Estimated by a model fitted to DFT

According to ML-predicted DFT-HSE06, a complex of Ni at the Ga position and Si at the Ga position in wurtzite GaN has a binding energy for Ni_Ga^- + Si_Ga^+ ⇌ (Ni_Ga–Si_Ga)^0 (positive = bound) of 0.46 eV.
At the surrogate DFT-HSE06 level, Mg on In's site next to interstitial Co in InGaZnO4 (P2/m) (an ordered alloy) shows a binding energy for Mg_In^0 + Co_i^2+ ⇌ (Mg_In–Co_i)^2+ (positive = bound) of 1.32 eV.
According to ML-DFT-HSE06, a complex of Na at a substitutional site and interstitial C in diamond (C) has a binding energy for Na_C^+ + C_i^0 ⇌ (Na_C–C_i)^+ (positive = bound) of 6.57 eV.
According to ML-estimated DFT-HSE06, a complex of Sb at the In position and Se at the O position in cubic In2O3 has a binding energy for Sb_In^2+ + Se_O^2+ ⇌ (Sb_In–Se_O)^4+ (positive = bound) of -1.29 eV.